None of the values below was calculated or measured; each is a machine-learned estimate of what the named method would yield. Some random noise has been added.

Note on the chromium-ruthenium pair (Cr_i–Ru_i) in hexagonal boron nitride: binding energy of the complex (energy released on pairing) for neutral defects with ML-HSE06 is 1.53 eV.
With the ML-HSE06 functional, the complex binding energy (neutral pair from neutral constituents, energy released on pairing) for Pd on Ge's site next to interstitial Mo in diamond-cubic Ge (Fd-3m) works out to 1.8 eV.
The binding energy of the added interstitial obtained with ML-HSE06 for the complex formed when one Zr atom in an interstitial position joins a vacancy with two N on neighbouring lattice sites in Si-I (remark: all defects neutral) is about 3.56 eV.
If ML-r2SCAN is used for the interface between Zn(0001) and NbB(111) (CrB structure) containing 0.36 ML of B (remark: not checked against measurements), the resulting relaxed separation energy per unit area is 2.0 J m⁻².
Evaluating the interfacial dopant segregation energy for the Fe interstitial at the interface of Nb$_{2}$Se on Si(001) (remark: an idealized interface) with ML-r2SCAN gives about -1.05 eV.
For the $\mathrm{Ti_{i}}$–$\mathrm{Re_{Ge}}$ center in germanium, the ML-HSE06 binding energy (positive if they attract) (between neutral defects) is 2.3 eV.
ML-HSE06 complex binding energy for neutral pair from neutral constituents (energy released on pairing) for the O interstitial paired with the Cl interstitial in diamond-cubic Ge (Fd-3m): 0.7 eV.
Modelling substitutional N at the junction of Rh$_{2}$Si and Si(110) (remark: an idealized interface) with ML-r2SCAN, one finds that the best-site segregation energy is about -2.13 eV.
Note on interstitial Co complexed with Ni substituting for B in h-BN: association energy for neutral defects (> 0 is attractive) with ML-HSE06 is about 2.7 eV.
Based on ML-HSE06, the incremental binding energy (separate cluster and interstitial minus the combined complex, all neutral) for a cluster of three Sn substituted next to a vacancy in silicon-I after capturing one Ag atom in an interstitial position is estimated at 2.5 eV.
Next is Cu(001)/TiC(110) (rock salt structure) with an amount of C equivalent to 0.42 ML between film and substrate (remark: not checked against measurements), where ML-r2SCAN puts the film-substrate work of separation (including relaxation, with the impurity remaining on the surface where it is more stable) at about 1.75 J m⁻².
As for an extra Pt atom between lattice sites attached to the ZnV complex in diamond-cubic Ge (Fd-3m), the trapping energy (energy released when the neutral cluster binds one more neutral interstitial) with ML-HSE06 comes out at 3.80 eV.
We consider Br on the O site adjacent to the Hf interstitial in rutile GeO₂ (#136), for which the ML-HSE06 binding energy of the complex (energy released on pairing) for neutral defects is about -1.31 eV.
According to ML-HSE06, the pair stabilization energy (energy saved by combining two neutral defects into a neutral complex) for ML WS$_{2}$ with an added O atom on top of the layer sitting right next to a single La atom replacing W equals about 1.07 eV.
In ML-r2SCAN, the relaxed work of separation associated with an overlayer of CuPd(110) on YF$_{3}$(001) (β-YF3 structure) with B impurities at 4.6e14 cm⁻² at the buried interface (remark: not checked against measurements) is about 0.67 J m⁻².
System: a Ptᵢ-P_O pair in monoclinic ZrO₂ (#14); functional: ML-HSE06; binding energy for neutral pair from neutral constituents (isolated defects minus complex): about 3.76 eV.
The ML-HSE06 data give the pairing energy for neutral pair from neutral constituents (positive = bound) for Au on Ge's site next to interstitial Ni in zinc-blende SiGe (F-43m, an ordered alloy) as about 1.3 eV.
According to ML-HSE06, the binding energy (positive = bound) for neutral pair from neutral constituents for the Ni_Ge–Pd_Si center in zinc-blende Si0.5Ge0.5 (ordered alloy structure) equals 0.83 eV.
